Predictions of a model fitted to DFT for known or invented materials:

ML-r2SCAN meta-GGA gives monoclinic C8H22N2O7 (No. 4) an E_g (r2SCAN, no SOC) of 5.00 eV.

ML-r2SCAN meta-GGA gives C12H14CdN4O7S (Cc) an E_g (r2SCAN, no SOC) of 2.92 eV.